| formula | space group | case | method | remark | result |
|---|---|---|---|---|---|
| BaY on an amorphous hafnium silicate substrate | - | - | ML-r2SCAN | a learned potential made the glass; this method failed a lab check | effective work function 3.60 eV |
| ZnTePb4S6 | Pmmn | carriers: electrons | ML-HSE06 with spin-orbit coupling where it matters, over all directions | - | mean electron mass 0.34 m_e |
| FeNbZr$_{2}$Sr$_{6}$O$_{14}$ | #164 | - | ML-r2SCAN | - | bulk modulus 137 GPa |
| GaTiMgB$_{3}$ | #164 | - | ML-r2SCAN | - | bulk modulus 134 GPa |
| Mn$_{15}$Mg$_{3}$Y$_{3}$BaP$_{12}$ | #176 | - | ML-r2SCAN | - | energy of formation -0.80 eV/atom |
| PuCa$_{6}$O$_{8}$ | #225 | - | ML-r2SCAN | - | electronic permittivity by r2SCAN 3.50 |
| nadorite (PbSbO$_{2}$Cl) | - | - | ML-r2SCAN | without LO-TO splitting | top optical phonon 583 cm-1 |
| Sc$_{2}$SiO$_{5}$ | #62 | Si self-interstitial | ML-r2SCAN with HSE06 band edges | further charges may be stable | transition level above valence band (+1/0) 4.44 eV |
| LaFe$_{7}$SiAu$_{2}$ | #25 | - | ML-r2SCAN | - | plasma frequency 3.35 eV |
| KDySiS4 | P212121 | (010) surface | ML-r2SCAN | 4f levels left out | ionization energy 5.82 eV |
| Ir$_{3}$AgZrCu$_{3}$Te$_{16}$ | #148 | (2-1-16) slab | ML-r2SCAN+rVV10 | - | surface energy 0.61 J/m2 |
| Ti$_{2}$Na$_{6}$K$_{4}$Te$_{9}$Se$_{3}$ | #156 | - | ML-r2SCAN | - | hole mass 1.31 m_e |
| GaP | #186 | P-site O, at the chemical potential limit most favorable to the defect | ML-r2SCAN with HSE06 band edges | further charges may be stable | formation energy with Fermi level in mid gap 2.27 eV |
| Zn$_{9}$Co$_{2}$Y | #141 | (101) slab | ML-RPBE | - | adsorption energy of S by RPBE -1.96 eV |
| SrSc3As3 | P21/m | (010) surface | ML-PBEsol | - | work function 3.46 eV |
| amorphous Hf$_{0.6}$Ba$_{0.4}$O$_{1.6}$ on top of gallium nitride | - | - | ML-r2SCAN with hybrid band edges | a learned potential made the glass; this method failed a lab check | electron barrier 1.87 eV |